triclinic C40H24S2 (space group P-1)
functional: ML-hybrid DFT (HSE06)
estimated band gap Eg: 2.19 eV

a-SiO2/(Mg,Sn)Ox/a-HfO2 (interlayer with Mg:Sn = 50:50 and 3.6×10¹⁴ cations cm⁻²)
functional: ML-DFT (r2SCAN)
remark: a learned potential made the glass; this method failed a lab check; the HfO2 is largely crystalline
Vth change: -0.164 V

Al2O3 with a largely disordered AlHf overlayer, interfacial oxygen 7 nm⁻²
functional: ML-DFT (r2SCAN)
remark: a learned potential made the glass; this method failed a lab check
Φm,eff: 3.38 eV

BaGa2As2 (space group P21/c), interstitial H, in the growth that favours it most
functional: ML-r2SCAN+rVV10 with HSE06 band edges
remark: further charges may be stable
energy of defect formation with the Fermi level at the gap centre: 1.42 eV

rhombohedral BaSr2As2O8 (space group R-3m)
functional: ML-DFT (r2SCAN)
remark: without LO-TO splitting
highest phonon wavenumber at q = 0 (without LO–TO splitting): 856 cm-1

BaCrMoTe4 (space group Pmma)
functional: ML-r2SCANh
ΔHf: -0.84 eV/atom

Cd0.75Mg0.25S0.9375Te0.0625/InAs0.4375P0.5625 on InP(001)
functional: ML-HSE06 + spin-orbit coupling
remark: this method failed a lab check
conduction band discontinuity ΔEc (positive if higher in InAs0.4375P0.5625): -0.23 eV

PbReO4Cl (space group P1), (1-34) surface
functional: ML-DFT (r2SCAN)
IP: 7.83 eV